Properties predicted by machine learning for materials that may not exist (not first-principles results)

interface of Al₀.₅₆₂₅Ga₀.₄₃₇₅As₀.₉₃₇₅P₀.₀₆₂₅ with Al₀.₆₈₇₅Ga₀.₃₁₂₅As₀.₁₂₅P₀.₈₇₅, coherently strained to (001)-oriented Si₀.₂₅Ge₀.₇₅ by ML-HSE06 + spin-orbit coupling (remark: this method failed a lab check) => Ec(Al₀.₆₈₇₅Ga₀.₃₁₂₅As₀.₁₂₅P₀.₈₇₅) - Ec(Al₀.₅₆₂₅Ga₀.₄₃₇₅As₀.₉₃₇₅P₀.₀₆₂₅) -0.44 eV
Mo17TcS36 (Amm2), S vacancy, in the growth that favours it most by ML-r2SCAN with HSE06 band edges (remark: further charges may be stable) => E_form (EF at midgap) 1.67 eV
Pr₄MgTa₃Be₃Co₇ (Fm-3m) by ML-r²SCAN => shear modulus G 41.7 GPa
Ta₈Re₆N₃ (Cmcm), (1 1 0)-oriented surface by ML-r²SCAN => surface energy γ 3.11 J/m²